Learned estimates of DFT results for real and hypothetical materials (not calculations).

barium zincate (#5) (at 300 K) was studied in ML-r2SCAN meta-GGA, where its isotopically pure lattice thermal conductivity equals 2.19 W m-1 K-1.